* HfZrTaNi2Pd2As4 [Pm]: ML-DFT (r2SCAN) plasma frequency ω_p 1.73 eV
* La5MgIn6 [Immm]: ML-DFT (r2SCAN) plasma frequency ω_p 2.69 eV
* Sr4AgCa [P2_1/m]: ML-DFT (r2SCAN) plasma frequency ω_p 2.18 eV
* CrPd2Pt2 [R-3m]: ML-DFT (r2SCAN) plasma frequency ω_p 4.83 eV
* La8GaSi3As2 [R3m]: ML-DFT (r2SCAN) plasma frequency ω_p 1.35 eV
* Cu2Au2Zn3 [C2/m]: ML-DFT (r2SCAN) plasma frequency ω_p 7.87 eV
* Sr3Si4 [Immm]: ML-DFT (r2SCAN) plasma frequency ω_p 3.34 eV
* Ta5Ti2Nb6P [Pm]: ML-DFT (r2SCAN) plasma frequency ω_p 3.59 eV
* LiAu4 [I4/m]: ML-DFT (r2SCAN) Drude plasma frequency calculated with r2SCAN 6.96 eV
* Gd5Ge3C [Cmmm]: ML-DFT (r2SCAN) plasma frequency ω_p 1.85 eV
* CMg [Pmmn]: ML-r2SCAN, from the Fermi surface mean plasma energy ħω_p 3.47 eV
* Al2Fe3Pt4 [C2/m]: ML-DFT (r2SCAN) plasma frequency ω_p 4.86 eV
* Nb2AuN [Cmcm]: ML-DFT (r2SCAN) plasma frequency ω_p 3.54 eV
* CaRhGeSi2 [I4mm]: ML-DFT (r2SCAN) plasma frequency ω_p 4.49 eV
* CaMgAuGa [Cmc2_1]: ML-DFT (r2SCAN) plasma frequency ω_p 4.43 eV
* Ca2GaAl3 [R-3m]: ML-DFT (r2SCAN) plasma frequency ω_p 5.93 eV